Surrogate-model predictions

a film of Ta(110) on OsB2(110) was studied in estimated r²SCAN+rVV10 (remark: this method has passed no lab check, and failed one on pairs that react), where its interface separation energy equals 5.4 J/m².

Within estimated r²SCAN+rVV10, NdZn(100) on an Au(100) substrate is found to have a work of separation per unit area of 3.2 J/m².

TlInSe2(100) on a BaO2(110) substrate was studied in estimated r²SCAN+rVV10, where its work of separation per unit area equals 0.3 J/m².

Within estimated r²SCAN+rVV10, BaI2(100) on a MnTiO3(01-12) substrate is found to have a work of separation per unit area of 0.5 J/m².

Within estimated r²SCAN+rVV10, Be(0001) on a MgAl2C2(0001) substrate (remark: this method failed a lab check: work of separation) is found to have a work of separation per unit area of 1.6 J/m².

Pt3Si(10-1) on a NbRh3(100) substrate was studied in estimated r²SCAN+rVV10, where its work of separation per unit area equals 4.4 J/m².

Within estimated r²SCAN+rVV10, ThSe(100) on a LaSb(100) substrate is found to have a work of separation per unit area of 0.7 J/m².

a film of CuZn(110) on TiAl-terminated Ti3AlC(001) was studied in estimated r²SCAN+rVV10 (remark: this method has passed no lab check, and failed one on pairs that react), where its interface separation energy equals 2.7 J/m².

Within estimated r²SCAN+rVV10, BaTe3(101) on a RbHoO2(0001) substrate is found to have a work of separation per unit area of 0.4 J/m².

ScAl3(110) on a B13C2(0001) substrate was studied in estimated r²SCAN+rVV10, where its work of separation per unit area equals 3.5 J/m².

CoGa3(111) on a BaI2(001) substrate was studied in estimated r²SCAN+rVV10 (remark: this method failed a lab check: work of separation), where its work of separation per unit area equals 0.5 J/m².

Within estimated r²SCAN+rVV10, Fd-3m MgRh2O4(100) on F-43m GaSb(100) is found to have a work of separation per unit area of 2.9 J/m².

AlO2H(100) on a FeAs2(101) substrate was studied in estimated r²SCAN+rVV10, where its work of separation per unit area equals 0.4 J/m².

a film of Au(001) on B-terminated VB2(0001) was studied in estimated r²SCAN+rVV10 (remark: this method has passed no lab check, and failed one on pairs that react), where its interface separation energy equals 2.6 J/m².

ScAl3(110) on a CsS(011) substrate was studied in estimated r²SCAN+rVV10 (remark: this method failed a lab check: work of separation), where its work of separation per unit area equals 0.9 J/m².

Within estimated r²SCAN+rVV10, P-6m2 WN(0001) on Fd-3m ZnAl2O4(111) (remark: this method failed a lab check: work of separation) is found to have a work of separation per unit area of 3.5 J/m².

Fm-3m Cu(100) on Fm-3m Cs2TeBr6(111) was studied in estimated r²SCAN+rVV10 (remark: this method failed a lab check: work of separation), where its work of separation per unit area equals 0.8 J/m².

P4/nmm LaOF(101) on P-3m1 MgI2(0001) was studied in estimated r²SCAN+rVV10, where its work of separation per unit area equals 0.3 J/m².

NiSi2(111) on a Bi2OS2(001) substrate was studied in estimated r²SCAN+rVV10 (remark: this method failed a lab check: work of separation), where its work of separation per unit area equals 0.5 J/m².

Within estimated r²SCAN+rVV10, Nb2AlC(0001) on a NdAlO3(10-14) substrate (remark: this method failed a lab check: work of separation) is found to have a work of separation per unit area of 2.4 J/m².

RuSi(100) on an YPO4(110) substrate was studied in estimated r²SCAN+rVV10, where its work of separation per unit area equals 0.7 J/m².

TiAlN2(001) [rock salt (100)] on a MoSi2(001) substrate was studied in estimated r²SCAN+rVV10, where its work of separation per unit area equals 2.5 J/m².

Within estimated r²SCAN+rVV10, PrH2(110) on an AuZn(100) substrate is found to have a work of separation per unit area of 1.9 J/m².

Within estimated r²SCAN+rVV10, LaRu2(111) on a NbRh3(111) substrate is found to have a work of separation per unit area of 3.5 J/m².

Within estimated r²SCAN+rVV10, P63/mmc Ti(10-10) on P4/mbm V3B2(110) is found to have a work of separation per unit area of 6 J/m².

Nb3S4(11-20) on a HfC(100) substrate was studied in estimated r²SCAN+rVV10, where its work of separation per unit area equals 1.2 J/m².

Within estimated r²SCAN+rVV10, P63/mmc PtSb(10-10) on I-42d CdSnP2(110) (remark: this method failed a lab check: work of separation) is found to have a work of separation per unit area of 1.3 J/m².

Fm-3m AcH2(111) on Pbam Y4C5(100) was studied in estimated r²SCAN+rVV10, where its work of separation per unit area equals 1 J/m².

Within estimated r²SCAN+rVV10, V3Sb(110) on a MgAu(110) substrate is found to have a work of separation per unit area of 2.9 J/m².

Within estimated r²SCAN+rVV10, LiPb(11-20) on a ZrTe5(010) substrate is found to have a work of separation per unit area of 0.5 J/m².

Within estimated r²SCAN+rVV10, MoP(10-10) on a HgI2(001) substrate (remark: this method failed a lab check: work of separation) is found to have a work of separation per unit area of 0.4 J/m².

Sc5Ge3(10-10) on a CuAl2(101) substrate was studied in estimated r²SCAN+rVV10, where its work of separation per unit area equals 2.8 J/m².